# Values estimated by a neural network for real and hypothetical materials (not first-principles results)

triclinic C<sub>10</sub>H<sub>24</sub>Cl<sub>6</sub>Ga<sub>2</sub>As<sub>2</sub> (P-1) / ML-r2SCAN+rVV10 shifted to the HSE06 gap / onset of direct absorption at 1 per μm: 5.49 eV
La2TcO5 (I4/m) / ML-r2SCAN shifted to the HSE06 gap / onset of direct absorption at 1 per μm: 2.24 eV
monoclinic Ca<sub>5</sub>Ti<sub>2</sub>N<sub>6</sub> (C2/c) / ML-r2SCAN shifted to the HSE06 gap / onset of direct absorption at 1 per μm: 3.30 eV
monoclinic CsKLi<sub>2</sub>Ce<sub>2</sub>Se<sub>6</sub> (P2<sub>1</sub>) / ML-r2SCAN+rVV10 shifted to the HSE06 gap / onset of direct absorption at 1 per μm: 1.87 eV
orthorhombic ScV<sub>5</sub>Si<sub>4</sub>O<sub>14</sub>F<sub>3</sub> (P222<sub>1</sub>) / ML-r2SCAN+rVV10 shifted to the HSE06 gap / onset of direct absorption at 1 per μm: 2.06 eV
rhombohedral Rb<sub>2</sub>LiCuSeS (R-3) / ML-r2SCAN shifted to the HSE06 gap / onset of direct absorption at 1 per μm: 2.96 eV
ZnSeF6 (P-31c) / ML-r2SCAN+rVV10 shifted to the HSE06 gap / onset of direct absorption at 1 per μm: 5.41 eV
tetragonal BaCa<sub>2</sub>Co<sub>2</sub>Cu<sub>2</sub>F<sub>15</sub> (P4<sub>2</sub>nm) / ML-r2SCAN shifted to the HSE06 gap / onset of direct absorption at 1 per μm: 1.71 eV
monoclinic Ca<sub>4</sub>As<sub>2</sub>O (P2<sub>1</sub>/m) / ML-r2SCAN+rVV10 shifted to the HSE06 gap / onset of direct absorption at 1 per μm: 1.67 eV
LiBeAs (P4/nmm) / ML-r2SCAN shifted to the HSE06 gap / onset of direct absorption at 1 per μm: 2.81 eV
C3H4ON2S (P-1) / ML-r2SCAN+rVV10 shifted to the HSE06 gap / onset of direct absorption at 1 per μm: 4.05 eV
tetragonal Hf<sub>3</sub>TiV<sub>4</sub>Ga<sub>2</sub>O<sub>17</sub> (I-42m) / ML-r2SCAN shifted to the HSE06 gap / onset of direct absorption at 1 per μm: 2.77 eV